Rough figures, taken from calculations and perturbed at random

{"compound": "zircon, ZrSiO4", "system": "H_i-H_i complex", "method": "approximate HSE06", "transition level for +2/0 relative to the VBM [eV]": 4.19}
{"compound": "α-Al2O3", "system": "Mg_Al-Ti_Al pair", "method": "approximate HSE06", "thermodynamic charge transition level (0/-1) from the valence band [eV]": 4.49}
{"compound": "polar orthorhombic HfO2", "space_group": "Pca21", "system": "nearest-neighbour configuration of one Ta atom in place of a host Hf atom and one Mg atom in place of a host Hf atom", "method": "approximate HSE06", "transition level above valence band (-1/-2) [eV]": 5.45}
{"compound": "diamond", "system": "Sn at a site normally held by C in the first coordination shell of an empty C lattice site", "method": "approximate HSE06", "(+1/0) level measured from the valence band maximum [eV]": 0.14}
{"compound": "cubic Sc2O3", "system": "N on O's site next to a vacancy of Sc", "method": "approximate HSE06", "ε(-3/-4) referenced to the valence band edge [eV]": 3.73}
{"compound": "c-In2O3", "system": "W-on-In substitution with substitutional Sn on the In site as its nearest neighbour", "method": "approximate HSE06", "thermodynamic +4/+3 level above the valence band [eV]": 2.1}
{"compound": "crystalline InGaZnO4, with Ga and Zn ordered in rows", "system": "interstitial H with an empty O lattice site as its nearest neighbour", "method": "approximate HSE06", "remark": "v_O–H_i(+3) may not be converged", "+3/+1 ionization level above the VBM [eV]": 1.85}
{"compound": "HfSiO4", "space_group": "I41/amd", "system": "N_O-Ti_Hf complex", "method": "approximate HSE06", "ε(+3/+2) above the valence band maximum [eV]": 1.55}
{"compound": "2H-WS2", "space_group": "P63/mmc", "system": "N replacing a S atom", "method": "approximate HSE06", "transition level above valence band (0/-1) [eV]": -0.08}
{"compound": "HfZrO4", "space_group": "Pc", "system": "La at a Zr site paired with a Sr atom occupying a Hf site, an ordered alloy", "method": "approximate HSE06", "E(0/-1) − E_VBM [eV]": 1.07}
{"compound": "baddeleyite (ZrO2)", "system": "nearest-neighbor pair of a Si atom occupying a Zr site and substitutional Nb on the Zr sublattice", "method": "approximate HSE06", "transition level above valence band (+2/+1) [eV]": 0.65}
{"compound": "wurtzite AlN", "system": "nearest-neighbor pair of a vacancy on the N site and Si replacing an Al atom", "method": "approximate HSE06", "remark": "Si_Al–v_N(+4) may not be converged", "ε(+4/+2) referenced to the valence band edge [eV]": 0.77}